Calculated results with some random noise added

Calculations on carbon at the oxygen position next to germanium at the zirconium position (C_O–Ge_Zr) in monoclinic ZrO₂ (P2₁/c, No. 14) with approximate HSE06 (remark: some electrons of C_O–Ge_Zr(-4) may be the host's own) yield a (-2/-4) transition level below the conduction band of 0.74 eV.
Calculations on scandium at the hafnium position next to scandium at the hafnium position (Sc_Hf–Sc_Hf) in m-HfO₂ with approximate HSE06 yield a (0/-2) transition level below the conduction band of 4.01 eV.
With approximate HSE06, we obtain for boron at the carbon position next to boron at the silicon position (B_C–B_Si) in 4H-SiC (remark: at or just beyond a band edge in HSE06) a (+1/0) donor level below the conduction band of 3.49 eV.